Approximate values: calculated results with some random noise added.

We consider diffusion of interstitial Ge in silicon nitride (P63/m, β-phase, q = +2), for which the approximate DFT-HSE06 migration barrier (along [0 0 1]) is about 0.02 eV.
Evaluating the electron barrier for the P-3m1 PtSe2(0001)/F-43m ZnS(111)A contact (remark: this method failed a lab check: a barrier's change between two metals on one substrate) with approximate r2SCAN+rVV10 with HSE06 band edges gives about 2.86 eV.
As for the B-for-Ga or B-for-In substitution at the heterointerface of In0.5Ga0.5As on (001)-oriented InP (1.43×10¹⁴ atoms/cm²), the segregation energy (from the interior of InP) with approximate DFT-r2SCAN comes out at about -0.13 eV.
In the approximate DFT-r2SCAN description of diffusion of Ti-site Au via Ti vacancies in titanium (P63/mmc, hcp), the activation energy of diffusion is about 3.1 eV.
Result for diffusion of La-site Al via La vacancies in lanthanum(III) oxide (P-3m1, hexagonal, q = -3) (remark: The lowest form's or the saddle's largest moves, in the smaller cell and then in HSE06, add up to over 0.8 Å, so HSE06's value is less sure), approximate DFT-HSE06 level, top of the highest hop in which the guest moves: about 1.20 eV.
Result for BiScO3/KNbO3 on a (001) GdScO3 substrate, approximate dielectric-dependent hybrid with spin–orbit coupling level, hole barrier from the first layer into the second: 0.9 eV.
For the segregation energy (from the interior of In0.25Ga0.75As) for interfacial As-site Sb in the In0.25Ga0.75As/GaAs(001) heterostructure (0.78×10¹⁴ atoms/cm²), the approximate DFT-r2SCAN value is -0.08 eV.
The approximate DFT-HSE06 number for the binding energy (positive if they attract) (between neutral defects) of C on B's site next to C on N's site in BN (F-43m) is about 6.70 eV.
At the approximate HSE06 with spin–orbit coupling level, the hole barrier from the first layer into the second for Al0.5625Ga0.4375As0.75P0.25/In0.1875Al0.125Ga0.6875P on a (110) GaAs substrate is 0.36 eV.
Q: What is the approximate DFT-HSE06 binding energy (positive if they attract) (between neutral defects) for a N–Zn defect pair (N_O–Zn_In) in bixbyite indium sesquioxide? A: about 1.9 eV.
The approximate DFT-r2SCAN number for the lowest energy found relative to the nearest pair (charge +2, 4.7 Å apart) of a Se–Sn defect pair (Se_As–Sn_Ga) in ZB gallium(III) arsenide is -0.42 eV.
